Surrogate-model predictions

Formula, Case, Functional, Result
m-HfO2, nearest-neighbour pair of Ti at a site normally held by Hf and Ag on the Hf sublattice, estimated HSE06, energy gain upon Ag_Hf(+1) + Ti_Hf(0) → Ag_Hf–Ti_Hf(+1) 0.28 eV
θ-Al2O3, Li at a site normally held by Al immediately neighbouring a single Y atom replacing Al, estimated HSE06, binding energy with pair and constituents neutral 0.53 eV